Task: estimate the ML-DFT-r2SCAN result for YSiP₃ (space group #33).
Answer: electron effective mass 0.57 mₑ

Task: estimate the ML-DFT-r2SCAN result for an YSb contact to O-terminated diamond(110).
Answer: energy per unit interface area -2.21 J/m²

Task: estimate the ML-DFT-r2SCAN result for the Gd₃U₂MoRu₆(110) surface (space group #139).
Answer: specific surface energy 1.52 J/m²

Task: estimate the ML-r²SCAN+rVV10 with HSE06 band edges result for monolayer SnSe on ZrSiSe (remark: this method failed a lab check).
Answer: φ_Bn 1.40 eV

Task: estimate the ML-r²SCAN with HSE06 band edges result for a ZrCr₂ contact to InGaP₂(110) (remark: this method failed a lab check).
Answer: φ_Bn 0.73 eV

Q: What does ML-DFT-r2SCAN give for the (001) surface of Ag3Au5In (space group C2/m)?
A: The electron work function is 4.59 eV.

Task: estimate the ML-HSE06+SOC result for PdP0.0625Sb0.9375/AlAs0.125Sb0.875 on GaAs(001) (remark: this method failed a lab check).
Answer: valence band discontinuity ΔE_v (positive if higher in PdP₀.₀₆₂₅Sb₀.₉₃₇₅) -0.26 eV

Task: estimate the ML-DFT-r2SCAN result for Pd₃GaIn₂ (space group #123).
Answer: G-modulus 34.3 GPa

Q: What does ML-r²SCAN+rVV10 with HSE06 band edges give for Ca(111) on BaWO4(001) (scheelite structure)?
A: The φ_Bn is 0.89 eV.

Task: estimate the ML-DFT-r2SCAN result for SrLi₃V₂O₈(OH)₂ (space group #12).
Answer: predicted VBM–CBM gap 1.79 eV

Task: estimate the ML-r²SCAN+rVV10 result for W(110) on MoSi2(101) (molybdenum disilicide structure) (remark: this method failed a lab check).
Answer: work of separation 4.72 J/m²

Task: estimate the ML-r²SCAN+D4 result for the (001) surface of NiAgHg4P6Br5 (space group Pm).
Answer: specific surface energy 0.22 J/m²

Task: estimate the ML-DFT-r2SCAN result for the L12 Zr₃Al(111) surface.
Answer: electron work function 4.12 eV

Task: estimate the ML-r²SCAN+rVV10 result for ScB₂(101̄1) with a V(110) overlayer (remark: this method failed a lab check).
Answer: work of separation 4.20 J/m²

Task: estimate the ML-r²SCAN+rVV10 result for La₂TeICl₃ (space group #59).
Answer: effective mass of a hole (m*_h) 0.88 mₑ

Task: estimate the ML-r²SCAN+U and HSE06 result for Ni₂(HAsO₃)F₂ (space group #62).
Answer: static ε_r 6.24

Task: estimate the ML-DFT-r2SCAN result for BaMg3Sn2 (space group C2/m).
Answer: bulk modulus B 38.2 GPa

Q: What does ML-r²SCAN+rVV10 give for amorphous Te66Ti28Bi6 oxide (remark: a learned potential made the glass)?
A: The energy of formation ΔE_f is -1.72 eV per atom.

Q: What does ML-r²SCAN+rVV10 give for Mg₂SiO₄(100) with a V(110) overlayer (remark: this method failed a lab check)?
A: The work of separation is 1.33 J/m².

Task: estimate the ML-DFT-r2SCAN result for the (010) surface of GaTe (space group Pnnm).
Answer: specific surface energy 0.26 J/m²

Q: What does ML-HSE06+SOC give for a ZnSeTe (Te content 37.5%)/Zn₀.₄₃₇₅Cd₀.₀₆₂₅Mg₀.₅S₀.₂₅Se₀.₅Te₀.₂₅ heterostructure grown on InP(001) (remark: this method failed a lab check)?
A: The valence band discontinuity ΔE_v (positive if higher in ZnSe₀.₆₂₅Te₀.₃₇₅) is 0.51 eV.

Q: What does ML-r²SCAN+rVV10 give for a film of LiGa(110) on Mo(111) (remark: this method failed a lab check)?
A: The work of separation is 2.96 J/m².

Task: estimate the ML-DFT-r2SCAN result for a dilute In solute in Hf (space group P63/mmc).
Answer: dissolution energy from the elemental solute -0.57 eV

Task: estimate the ML model of a dielectric-dependent hybrid+SOC result for a β-(Al₀.₃₇₅Ga₀.₆₂₅)₂O₃/β-(Al₀.₆₂₅Ga₀.₃₇₅)₂O₃ heterostructure grown on β-Al₁.₂₅Ga₀.₇₅O₃(010) (remark: this method failed a lab check).
Answer: valence band discontinuity ΔE_v (positive if higher in β-Al₀.₇₅Ga₁.₂₅O₃) 0.09 eV

Q: What does ML-HSE06+SOC give for a ZnMgTe (Zn content 43.75%)/In₀.₅Al₀.₁₈₇₅Ga₀.₃₁₂₅As heterostructure grown on InP(001) (remark: this method failed a lab check)?
A: The valence band discontinuity ΔE_v (positive if higher in Zn₀.₄₃₇₅Mg₀.₅₆₂₅Te) is -0.13 eV.

Task: estimate the ML-r²SCAN+rVV10 result for WSSe monolayer (S side down) contacted by AuIn₂(111).
Answer: unrelaxed work of separation W_sep 0.42 J/m²

Task: estimate the ML-DFT-r2SCAN result for AgAu₅Zn (space group #10).
Answer: plasma frequency 7.48 eV

Task: estimate the ML-DFT-r2SCAN result for ScCu₈In₃ (space group #160).
Answer: G-modulus 55 GPa

Q: What does ML-DFT-r2SCAN give for Li₇Mg₃AlNi₂ (space group #164)?
A: The G-modulus is 20.0 GPa.

Task: estimate the ML-DFT-r2SCAN result for Mg₂Hf₄TiNbN₈ (space group #139).
Answer: G-modulus 188 GPa

Q: What does ML-r²SCAN+rVV10 give for the BaMg₂Bi₂(001) surface (space group #139) (from the bulk band edges)?
A: The E_vac − E_VBM is 2.07 eV.

Task: estimate the ML-r²SCAN with HSE06's shift result for amorphous boron yttrium tin oxynitride (B₀.₆₅Y₀.₂₂Sn₀.₁₃O₀.₉₁₇N₀.₄₃₂) (remark: a learned potential made the glass; this method failed a lab check).
Answer: predicted Tauc gap 4.03 eV